Neural-network predictions (not calculations).

| formula | space group | system | theory | result |
|---|---|---|---|---|
| SrSnH6 | No. 2 | (01-1) slab, from the bulk band edges | ML-DFT (r2SCAN) | E_vac − E_VBM 5.5 eV |
| Ru | Im-3m | dilute Mg solute | ML-DFT (r2SCAN) | dissolution energy from the elemental solute 0.4 eV |
| hexagonal CdS(10-10)/SrSi6N8(100) heterostructure | - | - | ML-r²SCAN+rVV10 with HSE06 band edges | valence band offset E_v(CdS) − E_v(SrSi6N8) 0.6 eV |
| Ti3Ge3Os3W2O24 | No. 4 | - | ML-DFT (r2SCAN) | rigidity modulus 109 GPa |